Estimated by a model fitted to DFT

compound; space group; case; theory; remark; result
HfZrO4; Pc; Ta on the Hf site next to Zn substituting for Zr, an ordered alloy; surrogate HSE06; shallow levels aren't counted; transition level below conduction band (+1/0) 4.64 eV
bulk hexagonal BN; -; Sr substituting for B beside B at a N site; estimated HSE06; shallow levels aren't counted; transition level below conduction band (-2/-3) 0.37 eV
fluorite CaF2; -; interstitial F next to interstitial N; ML-estimated HSE06; shallow levels aren't counted; +1/0 transition level relative to the CBM (downward) 6.51 eV
alpha-quartz SiO2; -; Be occupying one Si site with a single F interstitial as its nearest neighbour; estimated HSE06; shallow levels aren't counted; -2/-3 transition level relative to the CBM (downward) 3.02 eV
cubic Y2O3; Ia-3; C on O's site next to interstitial Li; ML-estimated HSE06; shallow levels aren't counted; transition level below conduction band (0/-1) 2.28 eV
bulk 2H-MoS2; -; one La atom in place of a host Mo atom paired with P occupying one Mo site at nearest-neighbour distance; ML-estimated HSE06; shallow levels aren't counted; E_C − ε(-1/-2) 0.57 eV
alpha-Al2O3; -; substitutional Ba on the Al sublattice next to Li replacing an Al atom; ML-predicted HSE06; shallow levels aren't counted; E_C − ε(+1/0) 6.98 eV
rutile SnO2; -; Nb_Sn-O_Sn pair; ML-estimated HSE06; shallow levels aren't counted; E_C − ε(+2/+1) 2.1 eV